Surrogate-model predictions

estimated HSE06 predicts that a nearest-neighbor As_Si–Li_i pair in Si (silicon) has a binding energy (positive if they attract) (As_Si(+1) + Li_i(+1) + 2 e⁻ → As_Si–Li_i(0)) of 0.04 eV.
ML-estimated HSE06 predicts that a nearest-neighbor Mo_Ga–K_i pair in GaSb (gallium antimonide) has a binding energy (positive if they attract) (Mo_Ga(+1) + K_i(+1) → Mo_Ga–K_i(+2)) of -0.06 eV.
ML-estimated HSE06 predicts that B on In's site next to Zr on In's site in zinc-blende InP (F-43m) has a binding energy (positive if they attract) (B_In(0) + Zr_In(+1) → B_In–Zr_In(+1)) of -0.02 eV.
ML-estimated HSE06 gives Be on Hf's site next to Ni on Hf's site in HfO2 (Pca21) a binding energy (positive if they attract) (Be_Hf(-2) + Ni_Hf(0) → Be_Hf–Ni_Hf(-2)) of 0.76 eV.